Estimates, from a fitted model

# ML-estimated band gap [electron volts]; ML-estimated shear modulus [GPa]
Ca<sub>0.2</sub>Co<sub>0.8</sub>SiO<sub>3</sub> | 3.8, 63
terbium praseodymium vanadium oxide (Tb<sub>0.68</sub>Pr<sub>0.32</sub>VO<sub>4</sub>) | 3.4, 46.2
Cu0.55Ag0.34Tl0.06InTe2 | 0.9, 16.5
AlMnO8Sb2 | 2.8, 98
cesium copper bismuth selenide (Cs<sub>2</sub>Cu<sub>2</sub>Bi<sub>2</sub>Se<sub>5</sub>) | 0.71, 14.5
Ba<sub>2.97</sub>Sr<sub>0.03</sub>InS<sub>4</sub>Cl (space group I4/mcm) | 3.5, 22.5
BaCu1.6Cs0.4SnSe4 | 1.6, 18.1
Cs<sub>3</sub>Bi<sub>0.22</sub>Sb<sub>1.78</sub>Br<sub>9</sub> | 2.5, 7.2
C4 Cu3 Ni1 O9 Sc2 | 2.4, 28.2
B1 Be1 F5 | 11.1, 13.1
lead tungsten rhenium oxide (Pb<sub>2</sub>W<sub>0.96</sub>Re<sub>0.04</sub>O<sub>5</sub>) | 3.8, 16.1
GdGa<sub>3</sub>S<sub>1.8</sub>Te<sub>4.2</sub> | 1.3, 19.0
Al2 Mg1 O6 Sr2 | 6.7, 67
Sn<sub>0.92</sub>Ge<sub>0.08</sub>S<sub>2</sub> | 2.3, 18.9
InSb<sub>0.98</sub>N<sub>0.02</sub> | 0.13, 21.8
Cs1.7Rb0.3NaScI6 | 2.9, 6.5
IrSnSe | 0.9, 78
Ca2NdRuO6 | 1.4, 64
Bi1 Br1 Fe1 O4 Sb1 | 1.8, 28.8
Sr<sub>2</sub>Ta<sub>0.75</sub>Nb<sub>0.25</sub>FeO<sub>6</sub> | 2.3, 79
silver gallium phosphide (Ag<sub>3</sub>GaP<sub>2</sub>) | 0.71, 28.0
Mg0.46Mn0.54GeN2 | 2.8, 81
K2SnCuSe4 | 1.5, 11.1
rubidium potassium cobalt selenide (Rb<sub>0.95</sub>K<sub>0.05</sub>CoSe<sub>2</sub>) | 0.9, 14.3
Ag1 Al1 Ge1 Te4 | 1.0, 17.0
strontium europium iron arsenide (Sr<sub>0.85</sub>Eu<sub>0.15</sub>Fe<sub>2</sub>As<sub>2</sub>) | 0.31, 34.9
AuCs<sub>1.25</sub>Rb<sub>0.75</sub>PSe<sub>4</sub> | 1.9, 7.1
Ga6S10Sn | 3.1, 20.7
Eu<sub>1.9</sub>Zn<sub>0.1</sub>SiSe<sub>4</sub> | 2.0, 20.0
Al1 Ge2 K1 Se6 | 2.4, 13.2
Be2 O15 Pb4 S1 Si3 | 4.2, 35.4
Si<sub>0.9</sub>Ge<sub>0.1</sub>O<sub>2</sub> | 7.7, 41.7